Crystal; Symmetry; System; Method; Heat of solution from its element [eV]
Co; P63/mmc; dilute Rh solute; ML-r²SCAN+rVV10; 0.2
Au; Fm-3m; dilute Pd solute; ML-DFT-r2SCAN; -0.3